# Machine-learning estimates for possibly hypothetical materials

Crystal, Functional, Remark, Electron barrier [eV]
monolayer GaS/Y(101̄0), ML-r2SCAN+rVV10 with HSE06 band edges, this method failed a lab check, 1.68